According to ML-r²SCAN, cubic scandium hafnium platinum germanide ScHf7Pt8Ge8 [#216] has a plasma energy ħω_p of 2.01 eV.
At the ML-r²SCAN level, cubic titanium manganese cobalt germanide Ti6Mn7Co2Ge3 [#200] shows a plasma energy ħω_p of 2.02 eV.